Estimates for ideal, clean interfaces

Calculations on I-42d CdSnAs2(100) on P-4m2 InGaAs2(100) [zincblende (110)] with ML-r2SCAN+rVV10 yield a work of separation of 0.8 J/m².